MoOF<sub>3</sub> (space group Cm, monoclinic) was studied in ML-r2SCAN+U+rVV10, where its gap slope with pressure equals -35 meV/GPa.

InPtMg<sub>3</sub> (space group Pmmn, orthorhombic) was studied in ML-r²SCAN, where its cohesive energy equals 3.13 eV/atom.

Fm-3m CaF<sub>2</sub> (110) covered by P6<sub>3</sub>/mmc AgCoO<sub>2</sub> (10-10) was studied in ML-r2SCAN+rVV10 with HSE06 band edges, where its conduction offset (film less substrate) equals -3.84 eV.

Within ML-r2SCAN+rVV10 with HSE06 band edges, Fm-3m Rb<sub>2</sub>SnCl<sub>6</sub> (100) covered by P2<sub>1</sub>/m NbSe<sub>3</sub> (001) (remark: this method failed a lab check) is found to have a hole barrier of 1.88 eV.

Ga<sub>4</sub>MgLi<sub>2</sub> (space group P6<sub>3</sub>/mmc, hexagonal) was studied in ML-r²SCAN, where its unscreened plasma energy of free electrons equals 3.87 eV.

Within ML-r2SCAN+rVV10, Pb<sub>21</sub>Zr<sub>19.4</sub>O<sub>59.7</sub> glass (remark: a learned potential made the glass) is found to have a mean coordination of the cations of 5.21.

Within ML-r2SCAN with HSE06 band edges, a nitrogen-on-beryllium antisite defect in BeZnSi<sub>2</sub>N<sub>4</sub> (space group Pna2<sub>1</sub>, orthorhombic) (remark: further charges may be stable) is found to have a transition level below conduction band (0/-1) of 2.90 eV.

Within ML-r2SCAN+rVV10, Rb2KZn2H5C4O14 (space group P2_1/c, #14) is found to have a distance to the next conduction band of 0.53 eV.

Ba2V3Fe5Si6Ge3O36 (space group P-1) was studied in ML-r2SCAN+U, where its estimated least direct gap slope with log volume equals -0.23 eV.

Within ML-r2SCAN+rVV10 and r2SCAN, TaCu<sub>3</sub>S<sub>2</sub>Se<sub>2</sub> (space group Cmm2, orthorhombic) is found to have a largest shear thickness coupling k2 of 1.2 %.

InYCF<sub>2</sub> (space group P3m1, trigonal) was studied in ML-r²SCAN, where its largest harvesting figure equals 3.30 GPa.

GaCa<sub>3</sub>Ba<sub>2</sub>Si<sub>4</sub> (space group P-4m2, tetragonal) was studied in ML-r²SCAN, where its universal anisotropy index equals 0.231.

C<sub>18</sub>H<sub>30</sub>Cu<sub>6</sub>N<sub>4</sub>O<sub>18</sub>S<sub>2</sub> (space group P-1, triclinic) was studied in ML-r2SCAN+rVV10, where its longitudinal sound speed equals 4.26 km/s.

Within ML-r²SCAN, Mn2CuAlGe (space group Pmma) is found to have a highest plasma frequency of 3.22 eV.

W<sub>3</sub>ZrFr<sub>2</sub>O<sub>12</sub> (space group R-3m, rhombohedral) was studied in ML-r2SCAN + spin-orbit coupling, where its conduction spin splitting equals 0.0 meV.

Within ML-r2SCAN+U shifted to the HSE06 gap, Mn<sub>9</sub>Mg<sub>4</sub>O<sub>13</sub> (space group R3m, rhombohedral) is found to have a refractive index at 589 nm of 2.01.